Approximate values: calculated results with some random noise added.

The approximate r2SCAN 3D migration barrier for V_Te-mediated P_Te diffusion in ZnTe (zinc telluride) (F-43m, no. 216, zinc-blende, q=-1) is 2.2 eV.
With approximate r2SCAN, the 3D migration barrier for interstitial vanadium diffusion in ordered Si0.5Ge0.5 (F-43m, no. 216, ordered zinc-blende, q=+2, unpaired electrons: 3) is 1.2 eV.
Method: approximate r2SCAN; property: migration energy (E_m) parallel to [0 0 1]; structure: V_Ga-mediated Be_Ga diffusion in Ga2O3 (gallia) (C2/m, no. 12, β-phase, q=-4) (remark: The guest and the vacancy have formal charges of one sign, so they may repel, and be kept together only by the definition); value: about 1.76 eV.
With the approximate r2SCAN functional, the energy barrier for migration within the (0 0 1) plane for B_i migration in SnO (stannous oxide) (P4/nmm, no. 129, tetragonal, q=+1) (remark: r2SCAN's barrier changed by +0.57 eV from the smaller supercell to the larger, so it may not be converged in the cell's size) works out to 0.88 eV.
The table lists the approximate HSE06 migration energy (E_m) parallel to [0 1 0] for Be_i migration in InGaZnO4 (IGZO) (P2/m, no. 10, ordered crystalline, q=+2) as 0.99 eV.
In the approximate r2SCAN description of V_O-mediated N_O diffusion in SnO (stannous oxide) (P4/nmm, no. 129, tetragonal, q=+1), the energy barrier for migration within the (0 0 1) plane is 1.4 eV.
The 3D migration barrier obtained with approximate HSE06 for V_C-mediated Se_C diffusion in C (carbon) (Fd-3m, no. 227, diamond-cubic, q=0) (remark: r2SCAN's barrier changed by +0.40 eV from the smaller supercell to the larger, so it may not be converged in the cell's size; The program warned of excitonic_instability at the lowest form or on the highest hop, so an electronic state may not be the lowest; At the highest saddle the closed shell isn't the lowest electronic state) is about 8.9 eV.
For V_O-mediated S_O diffusion in HfO2 (hafnium dioxide) (P2_1/c, no. 14, monoclinic, q=+2), the energy barrier for migration within the (1 0 0) plane at the approximate r2SCAN level of theory is 2.4 eV.
If you need the 3D migration barrier for N migration by the interstitial mechanism in GeO2 (P3121, α-quartz, charge -1), approximate r2SCAN gives about 1.0 eV.
For He_i migration in ZnS (zinc(II) sulfide) (F-43m, no. 216, zinc-blende, q=0), we find the approximate HSE06 3D migration barrier to be 0.96 eV.
The approximate r2SCAN number for the 3D migration barrier of Be_i migration in AlAs (aluminum arsenide) (F-43m, no. 216, zinc-blende, q=+2) is 0.94 eV.
In the approximate HSE06 description of F_i migration in BeO (beryllia) (P6_3mc, no. 186, wurtzite, q=-1), the energy barrier for migration within the (0 0 1) plane is about 0.74 eV.
